Surrogate-model predictions

ML-estimated HSE06 predicts that a complex of a single C atom replacing Si and a single Ta atom replacing Hf at nearest-neighbour separation in hafnon, HfSiO4 has a binding energy (attraction positive) for C_Si(0) + Ta_Hf(0) → C_Si–Ta_Hf(0) of 0.36 eV.
ML-estimated HSE06 gives a vacancy of O next to interstitial Cl in tetragonal rutile SnO2 a binding energy of the complex formed via v_O(0) + Cl_i(+1) → v_O–Cl_i(+1) of 1.16 eV.
ML-predicted HSE06 predicts that a complex of a Fe atom occupying a W site and Ta at a W site in 2H-WSe2 (remark: shallow levels aren't counted) has a transition level above valence band (0/-1) of 0.17 eV.
ML-HSE06 gives a Zr_Al substitution beside tungsten substituting for aluminum in zinc-blende AlAs (space group F-43m) (remark: shallow levels aren't counted) a transition level for +3/+2 relative to the VBM of 0.2 eV.
surrogate HSE06 predicts that the Fe_Mo-V_S pair in bulk 2H-MoS2 has a fixed-charge binding energy (q = -1) of 0.14 eV.
surrogate HSE06 predicts that a complex of carbon on the lanthanum site and zinc substituting for lanthanum in rhombohedral LaAlO3 (remark: shallow levels aren't counted) has a +1/0 thermodynamic level below the CBM of 4.61 eV.
surrogate HSE06 gives an extra Li atom between lattice sites next to Y on the In sublattice in zinc-blende InP a complex binding energy for total charge +1 of 0.06 eV.
estimated HSE06 predicts that a complex of one Co atom in an interstitial position and the Si_Ga substitutional defect at nearest-neighbour separation in cubic GaAs (remark: shallow levels aren't counted) has a (+2/0) level measured from the valence band maximum of 1.26 eV.